This document contains no calculations or measurements, only machine-learned estimates of what each named method would give. Some random noise has been added.

Q: What is the surrogate r2SCAN meta-GGA interface segregation energy (referenced to the dopant inside the semiconductor, negative if the best interface site attracts it) for CuTe on Si (001) with F at an interstitial site at the interface (remark: an idealized interface)? A: about -1.07 eV.
Surrogate HSE06 hybrid DFT pair binding energy (neutral pair from neutral constituents, positive means attraction) for the H interstitial neighboring the H interstitial in zinc-blende Si0.5Ge0.5 (an ordered alloy): about 2.4 eV.
Checked the surrogate HSE06 hybrid DFT interstitial-to-cluster binding energy for Ti at an interstitial site bound to the vacancy-dopant cluster B2V in silicon (remark: all defects neutral) and got 3.8 eV.
The relaxed film-substrate work of separation obtained with surrogate r2SCAN meta-GGA for the Pd (001)-on-CdF₂ (111) (fluorite structure) interface carrying H impurities at 8.0e14 cm⁻² (remark: not checked against measurements) is about 0.6 J m-2.
Applied to the vacancy-Zr pair (VS–ZrW) in 2H-WS2, surrogate HSE06 hybrid DFT gives the pairing energy (neutral defects, energy cost of separating the pair) as 0.43 eV.
Here the work of adhesion (energy per area to part the interface into relaxed surfaces, leaving the impurity where the energy is lower) for an overlayer of Co (0001) on Al-ended V₂AlC (0001) (211 MAX structure) with O at an areal density of 11.9 nm^-2 at the buried interface (remark: this method has passed no lab check, and failed one on pairs that react) is given by surrogate r2SCAN+rVV10 as 1.4 J m-2.
Entry for a single W interstitial bound to a vacant site bordered by four Be in substitutional positions in diamond cubic Si (Fd-3m): surrogate HSE06 hybrid DFT neutral-interstitial binding energy = 2.9 eV.
